ML-r²SCAN+rVV10 gives Sr(111) on TiO2-ended SrTiO3(001) (cubic perovskite structure) (remark: this method failed a lab check) a work of separation of 2.10 J/m². ML-r²SCAN with hybrid band edges predicts that amorphous Be2La2S5 on GaN (remark: a learned potential made the glass; this method failed a lab check) has an electron barrier of 1.22 eV. ML-r²SCAN+rVV10 with HSE06 band edges predicts that nitrogen incorporated on the tellurium sublattice in AlZnSbTe (space group R3m) (at the defect's most favorable μ limit) (remark: further charges may be stable) has a formation energy with Fermi level in mid gap of 2.93 eV. ML-r2SCAN predicts that Hf2Ta2Ti3Fe3Sb5 (space group C222) has a shear modulus of 71 GPa. ML-r2SCAN gives ZrLuBa₂HO₅ (space group C2/m) a bulk modulus of 121 GPa. ML-r2SCAN gives Ag2PtMgS4 (space group I-42m) an estimated band gap of 0.04 eV. ML-r2SCAN predicts that Cu₃Ag₆F₁₄(101̄1) (space group P3) has a work function of 6.41 eV. ML-r²SCAN+rVV10 predicts that monolayer ZrS₃/TiN (100) has a unrelaxed work of separation of 1.31 J/m². ML-r2SCAN predicts that Zn₅CuRh₄ (space group P4/mmm) has a plasma frequency of 5.73 eV. ML-r²SCAN+rVV10 predicts that bilayer Nb2NiSe6 (remark: this method failed a lab check) has a work of separation of 0.347 J/m². ML-r2SCAN predicts that TcLa on amorphous ZrO2 (remark: a learned potential made the glass; this method failed a lab check) has an effective work function of 3.55 eV. ML-r²SCAN+rVV10 predicts that Ga₂Ba₅Se₈(001) (space group Cmce) has a surface energy of 0.55 J/m2. ML-r²SCAN+U gives WLi₂F₆ (space group P1̄) an estimated band gap of 2.38 eV. ML-r²SCAN on a learned potential's paths predicts that titanium vacancy diffusion in TiZn₂O₄ (space group Fd3̄m) (ion charge: 2, path: the easiest) has a migration barrier of 1.94 eV. ML-r2SCAN gives a Ni₃Mo/amorphous HfSiO₄ gate stack, with 7 O/nm² at the interface (remark: a learned potential made the glass; this method failed a lab check) an effective work function of 5.50 eV. ML-HSE06 predicts that ZnSr₅O₆ (space group C2/m) has an estimated band gap of 4.36 eV.